# Neural-network predictions for materials that may not exist (not first-principles results)

Q: What does ML-r²SCAN+rVV10 give for KGeSn5 (P1, no. 1) (temperature: 300)?
A: The isotopically pure average lattice thermal conductivity at room temperature (r2SCAN, BTE) is 0.71 W/(m K).

Task: estimate the ML-r²SCAN+rVV10 result for ZrO(SO4) (Pnma) (temperature: 300).
Answer: isotopically pure average lattice thermal conductivity at room temperature (r2SCAN, BTE) 1.67 W/(m K)

Q: What does ML-r2SCAN meta-GGA give for Y2ZnGeBi2O9 (Cmc21, no. 36) (at 300 K)?
A: The isotope-pure lattice thermal conductivity (LTC) is 1.89 W/(m K).

Task: estimate the ML-r2SCAN meta-GGA result for Sc10TaNb9O40 (C2, no. 5) (at 300 K).
Answer: isotope-pure lattice thermal conductivity (LTC) 3.08 W/(m K)

Task: estimate the ML-r²SCAN+U result for RaMnF6 (R-3m, no. 166) (at 300 K).
Answer: isotope-pure lattice thermal conductivity (LTC) 1.90 W/(m K)

Q: What does ML-r2SCAN meta-GGA give for K2HgSiTe4 (I-42m, no. 121) (temperature: 300)?
A: The isotopically pure average lattice thermal conductivity at room temperature (r2SCAN, BTE) is 0.63 W/(m K).

Task: estimate the ML-r2SCAN meta-GGA result for RbHoS2 (R-3m, no. 166) (temperature: 300).
Answer: isotopically pure average lattice thermal conductivity at room temperature (r2SCAN, BTE) 4.3 W/(m K)

Q: What does ML-r2SCAN meta-GGA give for SrZn15TeS15 (Pmn21)?
A: The isotopically pure average lattice thermal conductivity at room temperature (r2SCAN, BTE) is 6.8 W/(m K).